Values estimated by a neural network for possibly hypothetical materials:

Calculations on NiMn₂GeS₄ (space group I-42m, no. 121) with ML-DFT-HSE06 yield a predicted band gap of 1.28 eV.

Calculations on BiCdF₈ (space group P-1, no. 2) with ML-HSE06+D3 yield a predicted band gap of 3.51 eV.

Calculations on LuTb2AlO6 (space group P21) with ML-DFT-HSE06 (remark: 4f levels left out) yield a predicted band gap of 6.58 eV.

Calculations on CaS₂Rh₄ (space group P-1, no. 2) with ML-DFT-HSE06 yield a predicted band gap of 0.00 eV.

Calculations on ordered BeSn₀.₅Si₀.₅P₂ (space group I-4, no. 82) with ML-G0W0 with spin-orbit coupling yield a predicted band gap of 1.76 eV.

With ML-DFT-HSE06, we obtain for CrFS₂ (space group R-3m, no. 166) a predicted band gap of 0.22 eV.

Calculations on AmZrO3 (space group Pnma) with ML-DFT-HSE06 yield a predicted band gap of 1.45 eV.

With ML-DD-r²SCANH, we obtain for Al₂Pd₂O₇ (space group P2₁/c, no. 14) a predicted band gap of 2.70 eV.

Calculations on ordered In₀.₁₂₅Ga₀.₈₇₅Sb (space group P4/mmm, no. 123) with ML-HSE06 with spin-orbit coupling yield a predicted band gap of 0.12 eV.

Calculations on Sc₃₁RuO₄₈ (space group R3, no. 146) with ML-DFT-HSE06 yield a predicted band gap of 2.65 eV.

With ML-G0W0 with spin-orbit coupling, we obtain for ZnInGeTe6As5 (space group P1) a predicted band gap of 1.05 eV.

Calculations on CaSrZrO4 (space group Pnma) with ML-DFT-HSE06 yield a predicted band gap of 5.13 eV.